Neural-network predictions for materials that may not exist

formula  space group  system  functional  remark  result
β-Ga₂O₃(-201)–Nb₃Au₂ interface  -  -  ML-r²SCAN  -  interface energy per unit area -0.6 J/m^2
Nd₂O₆OsRb  P2₁/c  -  ML-r²SCAN  -  bulk elastic modulus 96 GPa
Cu₄S₅SeSi₂  Cm  -  ML-HSE06  -  predicted energy band gap 2.3 eV
B₄Co₄Y  P4₂/n  -  ML-r²SCAN  -  plasma frequency ω_p 1.6 eV
β-Ga₀.₇₅Al₁.₂₅O₃/β-Ga₁.₅Al₀.₅O₃ heterostructure, pseudomorphic on β-AlGaO₃(010)  -  -  an ML model of a dielectric-dependent hybrid + spin-orbit coupling  this method failed a lab check  conduction band offset ΔE_c (positive if lower in β-Al₁.₂₅Ga₀.₇₅O₃) -0.9 eV
amorphous Te30Ga11Si8Se51  -  -  an ML model of a learned potential  -  density 4.6 g/cm3
orthorhombic PtSi(100) on a C15 YNi₂(111) substrate  -  -  ML-r2SCAN+rVV10  this method failed a lab check  ideal work of separation 4.1 J/m^2
Cu₂H₂O₁₀S₂Tl  C2/m  -  ML-r²SCAN  -  shear modulus 21 GPa
Zr₂₄.₇Y₅.₈Si₃.₈O₆₅.₇ glass  -  -  ML-r2SCAN with HSE06's shift  a learned potential made the glass; this method failed a lab check  predicted Tauc gap 5.2 eV
Co₂In₄Sc₃  Amm2  -  ML-r2SCAN, quasi-harmonic to first order  -  direction-averaged linear expansion coefficient α_L(300 K) computed with the r2SCAN functional 14 10⁻⁶/K
B₃H₆HoO₉  P2₁/c  V_O center  ML-HSE06  further charges may be stable; 4f levels left out  (−/0) level relative to the valence band maximum 6.5 eV
AlGa₂Ru₂  I4/mmm  -  ML-r²SCAN  -  predicted energy band gap 0.0 eV
monolayer WS2 on NbC(100)  -  -  ML-r2SCAN+rVV10 with HSE06 band edges  this method failed a lab check  electron Schottky barrier 0.2 eV
AuCaP (0001)  P6₃/mmc  -  ML-r²SCAN  -  E_vac − E_F 1.7 eV
Ge₃₁.₂Ti₃.₅O₅₇.₅N₇.₈ glass  -  -  ML-HSE06  a learned potential made the glass  predicted energy gap including band tails 3.8 eV
crystalline HfW/a-ZrO₂  -  -  ML-r²SCAN  a learned potential made the glass; this method failed a lab check  metal gate effective work function 3.6 eV
cubic ZnS(100) on a bcc Na(100) substrate  -  -  ML-r2SCAN+rVV10  this method failed a lab check  ideal work of separation 1.3 J/m^2
Ir(111)/1L MoSe₂ junction  -  -  ML-r2SCAN+rVV10  -  work of adhesion W_adh for rigid separation 1.2 J/m^2
Zr6Mn6Al29Ni9  P21/m  -  ML-r²SCAN  -  plasma frequency ω_p 1.8 eV
Si0.46875Ge0.53125/Si0.875Ge0.09375Sn0.03125 on Si0.25Ge0.75(110)  -  -  ML-HSE06 + spin-orbit coupling  this method failed a lab check  valence band offset ΔE_v (positive if lower in Si₀.₈₇₅Ge₀.₀₉₃₇₅Sn₀.₀₃₁₂₅) 0.2 eV
Na₂O₁₀UW₂  C2/m  -  ML-r²SCAN  -  ΔH_f -2.6 eV/atom
As₄Ca₁₁Se₅  P-1  -  ML-r²SCAN  without LO-TO splitting  ω_max(Γ) 252 cm^-1
As₄Be₃Ca₈MgTe₆  Pm  -  ML-GW (G₀W₀@HSE06)  -  predicted energy band gap 2.2 eV
AuSb3  P4/mmm  -  ML-r2SCAN+rVV10  -  ΔH_f 0.1 eV/atom